Surrogate-model predictions for real and hypothetical materials (not first-principles results).

formula  symmetry  theory  result
Fe3MgB4  Cmcm  ML-DFT (r2SCAN)  unscreened plasma frequency 2.0 eV
AlPd2Ti2  C2/c  ML-DFT (r2SCAN)  unscreened plasma frequency 2.4 eV
In3Sc2La3  Cmcm  ML-DFT (r2SCAN)  unscreened plasma frequency 1.5 eV
Hf10Zr2Si2Bi2C  P42/n  ML-DFT (r2SCAN)  ħω_p (r²SCAN) 2.2 eV
Ru2AuSr3O9  P-3m1  ML-DFT (r2SCAN)  unscreened plasma frequency 1.8 eV
NiPdRh2Mg4  R-3m  ML-DFT (r2SCAN)  unscreened plasma frequency 5.3 eV
RuBaSi  P4/nmm  ML-r2SCAN+rVV10  unscreened plasma frequency 1.6 eV
Cu3Ta4  P6/mmm  ML-DFT (r2SCAN)  unscreened plasma frequency 4.3 eV
AlRuCoSi  Pmmm  ML-DFT (r2SCAN)  unscreened plasma frequency 4.5 eV
Mg14ZrAl  Amm2  ML-DFT (r2SCAN)  unscreened plasma frequency 3.9 eV
Al2ZrSc  Pmmm  ML-DFT (r2SCAN)  unscreened plasma frequency 3.9 eV
Ca2IrCu3Pt4  P-4m2  ML-DFT (r2SCAN)  unscreened plasma frequency 3.1 eV
Ga3Au4CuCa2  P-4m2  ML-DFT (r2SCAN)  unscreened plasma frequency 5.3 eV
Pt6Y4LaCa2  C2/m  ML-DFT (r2SCAN)  unscreened plasma frequency 3.4 eV
Y2Cu4Ga3Te  P-4m2  ML-DFT (r2SCAN)  unscreened plasma frequency 4.6 eV
Au12Pt3Ni14Cu8Zn29  Fm-3m  ML-DFT (r2SCAN)  unscreened plasma frequency 5.1 eV
IrLaP  I41md  ML-DFT (r2SCAN)  unscreened plasma frequency 3.1 eV
Dy2Zn2Al  Immm  ML-DFT (r2SCAN)  unscreened plasma frequency 4.0 eV
CoY3Si2  Pnma  ML-DFT (r2SCAN)  unscreened plasma frequency 1.5 eV
Zn2Rh8Ir  C2/m  ML-DFT (r2SCAN)  unscreened plasma frequency 3.4 eV
MnSn2SbAs2W8  I-43m  ML-DFT (r2SCAN)  unscreened plasma frequency 2.8 eV
BaAl8BiPd7Au2  P4mm  ML-DFT (r2SCAN)  unscreened plasma frequency 4.7 eV
Mn2Pt2Fe  P6322  ML-DFT (r2SCAN)  unscreened plasma frequency 3.0 eV
Cr2GeN  R-3m  ML-DFT (r2SCAN)  unscreened plasma frequency 2.9 eV